ML-r2SCAN+rVV10 gives Bi(0001) on Hf-ended SrHfO3(010) (orthorhombic perovskite structure) (remark: this method failed a lab check) an ideal work of separation of 0.4 J m-2.